All values below are estimates from a machine-learned model of what the named method would give, not calculations or measurements. Some random noise has been added.

Entry for Cu3Au (111) on rock salt-type SrO (001) with magnesium at a dose of 1.1e15 cm^-2 trapped beneath the film (remark: this method failed a lab check: a work of adhesion's change between two substrates): ML-predicted r2SCAN+rVV10 work of separation (relaxed, with the impurity staying on whichever surface gives the lower energy) = 1.4 J/m^2.
For the interface between Au (111) and X2 oxyorthosilicate-type Y2SiO5 (-111) containing a sheet density of 7.9e14 oxygen atoms per cm² (remark: this method failed a lab check: a work of adhesion's change between two substrates), the interfacial work of separation (both surfaces relaxed, impurity retained by the one that binds it more strongly) expected from ML-predicted r2SCAN+rVV10 is 1.14 J/m^2.
For a pair made of a cobalt-on-cerium substitution and an iron interstitial in ceria (CeO<sub>2</sub>), the pairing energy for neutral pair from neutral constituents (positive means attraction) expected from ML-predicted hybrid DFT (HSE06) is 3.7 eV.
Entry for the Te–Pd complex (Te_{O}–Pd_{Sn}) in α-SnO (P4/nmm): ML-predicted hybrid DFT (HSE06) complex binding energy (positive = bound) for neutral pair from neutral constituents = about 1.9 eV.
The entry for interstitial cobalt placed at the V3Pt-on-Ge (111) interface (remark: an idealized interface) records the ML-predicted DFT (r2SCAN) best-site segregation energy (interface minus semiconductor interior) as about -1.7 eV.
Q: What is the ML-predicted DFT (r2SCAN) segregation energy (energy change on moving the dopant from inside the semiconductor to its most stable interface site) for silver at an interstitial site at the junction of Au and Si (001) (remark: an idealized interface)? A: -2.4 eV.
Within the ML-predicted hybrid DFT (HSE06) approximation, the binding energy (positive if they attract) (between neutral defects) for a Ni substitutional on N neighboring an In substitutional on Si (Ni_N–In_Si) in orthorhombic disilicon dinitride oxide (Cmc21, orthorhombic) takes the value 1.70 eV.
The attachment energy (one extra neutral interstitial joining a neutral cluster, positive if bound) that ML-predicted hybrid DFT (HSE06) assigns to a vacant site bordered by four Sn in substitutional positions in diamond cubic Si (Fd-3m) with an extra fluorine atom between lattice sites attached is 1.1 eV.
According to ML-predicted hybrid DFT (HSE06), the complex binding energy for neutral defects (positive means attraction) for a tellurium monovacancy neighboring sulfur in an interstitial position (V(Te)–Sᵢ) in cubic zinc telluride (ZnTe) (F4̄3m, no. 216) equals about 5.10 eV.
The ML-predicted r2SCAN+rVV10 value of the relaxed interfacial work of separation for Ir (001) in contact with pseudobrookite-type Ta3N5 (011) across an interface containing a sheet density of 6.2e14 carbon atoms per cm² (remark: this method failed its lab check) is 1.8 J/m^2.
[ML-predicted r2SCAN+rVV10] The relaxed separation work (lower of the values for leaving the impurity on the film or on the substrate) for CuPd (110) on Sr-terminated cubic perovskite-type SrVO3 (001) with a sheet density of 1.1e15 hydrogen atoms per cm² where the two meet (remark: this method has passed no lab check, and failed one on pairs that react) is 1.4 J/m^2.
